Machine-learning estimates, not calculations

1. monoclinic HfO2 [P21/c], complex of Ba in place of one Hf atom and a Be_Hf substitution: estimated HSE06 complex binding energy, Ba_Hf(-1) + Be_Hf(-2) → Ba_Hf–Be_Hf(-3) 1.46 eV
2. ZnSe [F-43m], substitutional Y on the Zn sublattice diffusing with a Zn vacancy with charge -1, zinc-blende: ML-estimated r2SCAN diffusion barrier 1.62 eV
3. zinc-blende ZnS [F-43m], Fe replacing a Zn atom paired with a V_S vacancy: estimated HSE06 binding energy for all-neutral constituents 0.58 eV
4. wurtzite GaN, interstitial K atom as a nearest neighbour of one Cd atom in place of a host Ga atom: surrogate HSE06 (remark: shallow levels aren't counted) thermodynamic charge transition level (+1/0) from the valence band 0.05 eV